Approximate values from a learned model for materials that may not exist (not first-principles results).

magnesium palladium nickel antimonide MgPdNi4Sb (space group P4/mmm, No. 123) by ML-r2SCAN meta-GGA → elastic modulus c13 126 GPa
Nb3OF7 (space group P3m1, No. 156) by ML-r2SCAN+rVV10 and r2SCAN → elastic modulus c13 27 GPa